A fitted model's guesses (not calculations):

| formula | theory | remark | result |
|---|---|---|---|
| In$_{0.5}$Al$_{0.0625}$Ga$_{0.4375}$As–Zn$_{x}$Mg$_{1-x}$Se (x = 0.1875) heterointerface on a (001) InP substrate | ML-HSE06 with spin–orbit coupling | this method failed a lab check | conduction band discontinuity ΔE$_{c}$ (positive if higher in Zn$_{0.1875}$Mg$_{0.8125}$Se) 0.84 eV |
| In$_{x}$Ga$_{1-x}$As (x = 0.5625)–In$_{x}$Ga$_{1-x}$As (x = 0.625) heterointerface on a (001) AlP$_{0.3125}$Sb$_{0.6875}$ substrate | ML-HSE06 with spin–orbit coupling | this method failed a lab check | conduction band discontinuity ΔE$_{c}$ (positive if higher in In$_{0.625}$Ga$_{0.375}$As) -0.05 eV |
| In$_{0.4375}$Al$_{0.5}$Ga$_{0.0625}$As–CdS heterointerface on a (001) GaSb substrate | ML-HSE06 with spin–orbit coupling | this method failed a lab check | conduction band discontinuity ΔE$_{c}$ (positive if higher in CdS) -0.27 eV |
| InP–AlAs$_{1-x}$P$_{x}$ (x = 0.3125) heterointerface on a (001) InAs substrate | ML-HSE06 with spin–orbit coupling | this method failed a lab check | conduction band discontinuity ΔE$_{c}$ (positive if higher in AlAs$_{0.6875}$P$_{0.3125}$) 0.21 eV |
| GaAs$_{1-x}$Sb$_{x}$ (x = 0.875)–Al$_{0.5625}$Ga$_{0.4375}$As$_{0.6875}$Sb$_{0.3125}$ heterointerface on a (001) InP substrate | ML-HSE06 with spin–orbit coupling | this method failed a lab check | conduction band discontinuity ΔE$_{c}$ (positive if higher in Al$_{0.5625}$Ga$_{0.4375}$As$_{0.6875}$Sb$_{0.3125}$) 0.09 eV |
| Zn$_{0.75}$Mg$_{0.25}$S$_{0.4375}$Se$_{0.5625}$–In$_{0.25}$Al$_{0.5}$Ga$_{0.25}$P heterointerface on a (001) GaAs$_{0.375}$P$_{0.625}$ substrate | ML-HSE06 with spin–orbit coupling | this method failed a lab check | conduction band discontinuity ΔE$_{c}$ (positive if higher in In$_{0.25}$Al$_{0.5}$Ga$_{0.25}$P) -0.08 eV |
| In$_{x}$Ga$_{1-x}$As (x = 0.125)–Al$_{0.5625}$Ga$_{0.4375}$As$_{0.1875}$P$_{0.8125}$ heterointerface on a (110) AlAs$_{0.5}$P$_{0.5}$ substrate | ML-HSE06 with spin–orbit coupling | this method failed a lab check | conduction band discontinuity ΔE$_{c}$ (positive if higher in Al$_{0.5625}$Ga$_{0.4375}$As$_{0.1875}$P$_{0.8125}$) 0.07 eV |
| In0.3125Ga0.6875As/AlP0.9375Sb0.0625 on GaAs(001) | ML-HSE06 with spin–orbit coupling | this method failed a lab check | conduction band discontinuity ΔE$_{c}$ (positive if higher in AlP$_{0.9375}$Sb$_{0.0625}$) 0.00 eV |
| Si0.6875Ge0.3125/Si0.46875Ge0.46875Sn0.0625 on Si0.5Ge0.5(001) | ML-HSE06 with spin–orbit coupling | this method failed a lab check | conduction band discontinuity ΔE$_{c}$ (positive if higher in Si$_{0.46875}$Ge$_{0.46875}$Sn$_{0.0625}$) 0.20 eV |
| AlAs$_{1-x}$Sb$_{x}$ (x = 0.1875)–GaAs$_{1-x}$Sb$_{x}$ (x = 0.1875) heterointerface on a (001) In$_{0.25}$Al$_{0.75}$As substrate | ML-HSE06 with spin–orbit coupling | this method failed a lab check | conduction band discontinuity ΔE$_{c}$ (positive if higher in GaAs$_{0.8125}$Sb$_{0.1875}$) -0.28 eV |
| In$_{0.4375}$Al$_{0.5625}$As$_{0.25}$P$_{0.75}$–Al$_{x}$Ga$_{1-x}$P (x = 0.125) heterointerface on a (001) GaAs substrate | ML-HSE06 with spin–orbit coupling | this method failed a lab check | conduction band discontinuity ΔE$_{c}$ (positive if higher in Al$_{0.125}$Ga$_{0.875}$P) -0.15 eV |
| Al$_{0.375}$Ga$_{0.625}$As$_{0.8125}$P$_{0.1875}$–In$_{0.25}$Al$_{0.75}$As$_{0.75}$P$_{0.25}$ heterointerface on a (001) AlAs$_{0.6875}$P$_{0.3125}$ substrate | ML-HSE06 with spin–orbit coupling | this method failed a lab check | conduction band discontinuity ΔE$_{c}$ (positive if higher in In$_{0.25}$Al$_{0.75}$As$_{0.75}$P$_{0.25}$) -0.27 eV |
| In$_{x}$Ga$_{1-x}$As (x = 0.5625)–Al$_{0.25}$Ga$_{0.75}$As$_{0.5625}$P$_{0.4375}$ heterointerface on a (001) AlP substrate | ML-HSE06 with spin–orbit coupling | this method failed a lab check | conduction band discontinuity ΔE$_{c}$ (positive if higher in Al$_{0.25}$Ga$_{0.75}$As$_{0.5625}$P$_{0.4375}$) 0.55 eV |
| Si$_{1-x}$Ge$_{x}$ (x = 0.0625)–Si$_{1-x}$Ge$_{x}$ (x = 0.8125) heterointerface on a (110) GaAs$_{0.625}$Sb$_{0.375}$ substrate | ML-HSE06 with spin–orbit coupling | this method failed a lab check | conduction band discontinuity ΔE$_{c}$ (positive if higher in Si$_{0.1875}$Ge$_{0.8125}$) 0.23 eV |
| AlAs$_{1-x}$Sb$_{x}$ (x = 0.4375)–In$_{x}$Ga$_{1-x}$As (x = 0.3125) heterointerface on a (001) GaAs substrate | ML-HSE06 with spin–orbit coupling | this method failed a lab check | conduction band discontinuity ΔE$_{c}$ (positive if higher in In$_{0.3125}$Ga$_{0.6875}$As) -0.33 eV |
| Si$_{0.15625}$Ge$_{0.71875}$Sn$_{0.125}$–Si$_{1-x}$Sn$_{x}$ (x = 0.09375) heterointerface on a (001) Si substrate | ML-HSE06 with spin–orbit coupling | this method failed a lab check | conduction band discontinuity ΔE$_{c}$ (positive if higher in Si$_{0.90625}$Sn$_{0.09375}$) -0.25 eV |
| In$_{0.375}$Ga$_{0.625}$As$_{0.125}$Sb$_{0.875}$–GaSb heterointerface on a (001) InP substrate | ML-HSE06 with spin–orbit coupling | this method failed a lab check | conduction band discontinuity ΔE$_{c}$ (positive if higher in GaSb) 0.29 eV |
| In0.625Ga0.375As/GaP on InP(001) | ML-HSE06 with spin–orbit coupling | this method failed a lab check | conduction band discontinuity ΔE$_{c}$ (positive if higher in GaP) 0.42 eV |
| Ge/GaP0.625Sb0.375 on GaAs(001) | ML-HSE06 with spin–orbit coupling | this method failed a lab check | conduction band discontinuity ΔE$_{c}$ (positive if higher in GaP$_{0.625}$Sb$_{0.375}$) 0.30 eV |
| MgSe–Cd$_{0.6875}$Mg$_{0.3125}$S$_{0.75}$Te$_{0.25}$ heterointerface on a (001) In$_{0.81}$Al$_{0.19}$As substrate | ML-HSE06 with spin–orbit coupling | this method failed a lab check | conduction band discontinuity ΔE$_{c}$ (positive if higher in Cd$_{0.6875}$Mg$_{0.3125}$S$_{0.75}$Te$_{0.25}$) -0.85 eV |
| Hg$_{0.375}$Mg$_{0.625}$S$_{0.8125}$Se$_{0.1875}$–AlAs heterointerface on a (110) Ge substrate | ML-HSE06 with spin–orbit coupling | this method failed a lab check | conduction band discontinuity ΔE$_{c}$ (positive if higher in AlAs) 0.75 eV |
| Al0.875Ga0.125Sb/InAs0.1875P0.5Sb0.3125 on InAs(001) | ML-HSE06 with spin–orbit coupling | this method failed a lab check | conduction band discontinuity ΔE$_{c}$ (positive if higher in InAs$_{0.1875}$P$_{0.5}$Sb$_{0.3125}$) -1.03 eV |
| Zn$_{0.625}$Cd$_{0.375}$S$_{0.9375}$Te$_{0.0625}$–In$_{0.25}$Al$_{0.5}$Ga$_{0.25}$P heterointerface on a (001) GaAs$_{0.8125}$P$_{0.1875}$ substrate | ML-HSE06 with spin–orbit coupling | this method failed a lab check | conduction band discontinuity ΔE$_{c}$ (positive if higher in In$_{0.25}$Al$_{0.5}$Ga$_{0.25}$P) 0.30 eV |
| In$_{0.4375}$Al$_{0.5625}$As$_{0.875}$P$_{0.125}$–GaAs$_{1-x}$Sb$_{x}$ (x = 0.375) heterointerface on a (001) GaP substrate | ML-HSE06 with spin–orbit coupling | this method failed a lab check | conduction band discontinuity ΔE$_{c}$ (positive if higher in GaAs$_{0.625}$Sb$_{0.375}$) 0.15 eV |